Estimated by a model fitted to DFT

Task: estimate the estimated r2SCAN+rVV10 result for HfN(100) deposited on Fe<sub>4</sub>N(110).
Answer: W<sub>sep</sub> 3.1 J/m2

Task: estimate the estimated r2SCAN+rVV10 result for Bi<sub>2</sub>TeO<sub>6</sub>(010) deposited on TiO<sub>2</sub>(112) (I4<sub>1</sub>/amd).
Answer: W<sub>sep</sub> 1.5 J/m2

Task: estimate the estimated r2SCAN+rVV10 result for Al(111) deposited on TaSi<sub>2</sub>(10-10).
Answer: W<sub>sep</sub> 2.8 J/m2

Q: What does estimated r2SCAN+rVV10 give for ZnO(11-20) deposited on BiFeO<sub>3</sub>(11-20)?
A: The W<sub>sep</sub> is 1.6 J/m2.

Q: What does estimated r2SCAN+rVV10 give for PdCoO<sub>2</sub>(01-12) deposited on Ni<sub>3</sub>S<sub>2</sub>(10-11)?
A: The W<sub>sep</sub> is 1.3 J/m2.

Task: estimate the estimated r2SCAN+rVV10 result for Nb<sub>5</sub>Te<sub>4</sub>(100) deposited on Ni<sub>3</sub>C(01-12).
Answer: W<sub>sep</sub> 1.9 J/m2

Task: estimate the estimated r2SCAN+rVV10 result for Ba<sub>3</sub>SnO(100) deposited on Rh<sub>2</sub>P(100).
Answer: W<sub>sep</sub> 2.7 J/m2

Q: What does estimated r2SCAN+rVV10 give for Pnma PrScO3(001) on F-43m CdS(110)?
A: The W<sub>sep</sub> is 1.2 J/m2.

Task: estimate the estimated r2SCAN+rVV10 result for InSe(0001) (P6<sub>3</sub>/mmc) deposited on RbTmO<sub>2</sub>(0001).
Answer: W<sub>sep</sub> 0.3 J/m2

Task: estimate the estimated r2SCAN+rVV10 result for Cmc21 WP2(010) on Fm-3m NaF(100) (remark: this method failed a lab check: work of separation).
Answer: W<sub>sep</sub> 0.3 J/m2

Task: estimate the estimated r2SCAN+rVV10 result for cubic TaN(100) deposited on Ba<sub>2</sub>ZrS<sub>4</sub>(001) (remark: this method failed a lab check: work of separation).
Answer: W<sub>sep</sub> 1 J/m2

Task: estimate the estimated r2SCAN+rVV10 result for P-3m1 PtTe2(0001) on I4/mmm Gd2BiO2(101).
Answer: W<sub>sep</sub> 0.7 J/m2

Task: estimate the estimated r2SCAN+rVV10 result for CrO<sub>2</sub>(101) deposited on Be<sub>2</sub>C(111) (remark: this method failed a lab check: work of separation).
Answer: W<sub>sep</sub> 2.5 J/m2

Task: estimate the estimated r2SCAN+rVV10 result for PtSn<sub>2</sub>(111) deposited on trigonal La<sub>2</sub>O<sub>3</sub>(0001) (remark: this method failed a lab check: work of separation).
Answer: W<sub>sep</sub> 0.6 J/m2

Task: estimate the estimated r2SCAN+rVV10 result for YGe(001) deposited on Pd<sub>2</sub>Si(11-21).
Answer: W<sub>sep</sub> 2.4 J/m2

Q: What does estimated r2SCAN+rVV10 give for Cu(110) deposited on Pt<sub>2</sub>Si(112)?
A: The W<sub>sep</sub> is 3 J/m2.